Neural-network predictions for real and hypothetical materials:

We ran ML-r²SCAN+rVV10 on amorphous Ge$_{0.51}$Te$_{0.22}$S$_{0.27}$ (remark: a learned potential made the glass) and found that its density is 4.61 g/cm³.

When amorphous Si$_{0.13}$As$_{0.23}$Sb$_{0.07}$Te$_{0.57}$ is calculated with ML-r²SCAN (remark: a learned potential made the glass), the static dielectric constant is 20.1.

We ran ML-r²SCAN+rVV10 on triclinic C$_{12}$H$_{21}$ClN$_{2}$O [P$\bar{1}$] and found that its energy of formation is -0.23 eV per atom.

When K3Mn2F7 [I4/mmm] is calculated with ML-r²SCAN+U, the hole mass is 20.1 m_e.